Values estimated by a neural network (not simulated directly):

crystal  space group  system  functional  remark  result
calcium magnesium orthosilicate (CaMgSiO₄)  Pnma, No. 62  Ca–Mg antisite pair, charge: 0  ML-r²SCAN  -  energy to exchange two nearby atoms 0.84 eV
Tl3InO3  P21/m  -  ML-HSE06  -  estimated band gap 1.35 eV
MgNiZrO4  Imma  -  ML-HSE06  -  estimated band gap 4.43 eV
Bi₂ThGd  R3̄m, No. 166  -  ML-r²SCAN  -  bulk modulus 64 GPa
Cs₂GeSe₂S  Pbam, No. 55  (101)-oriented surface  ML-r²SCAN+rVV10  -  ionization potential 4.36 eV
Ag₈SiS₆  Pmn2₁, No. 31  -  ML-PBEsol  -  shear modulus 13.8 GPa
AlGd₃O₆  Cmc2₁, No. 36  (311)-oriented surface, from the bulk band edges  ML-r²SCAN  -  ionization potential 5.75 eV
bcc molybdenum  -  dilute solid solution of copper  ML-r²SCAN  -  heat of solution from its element 1.12 eV
MnMg₃Te₄  P4̄3m, No. 215  (221)-oriented surface  ML-r²SCAN  -  ionization potential 5.59 eV
Li6MgSe4  P-6  -  ML-r²SCAN+rVV10, without spin-orbit coupling, averaged at 300 K, over all directions  -  mean hole mass 1.28 mₑ
RuTa/Al₂O₃ gate stack, interfacial oxygen 4.5 nm⁻²  -  -  ML-r²SCAN  a learned potential made the glass; this method failed a lab check  effective work function 4.49 eV
orthorhombic BaZnOS (011)/orthorhombic Cu₃Sn (100) stack, fit 2  -  -  ML-r²SCAN+rVV10  this method failed a lab check  work of separation 1.01 J/m²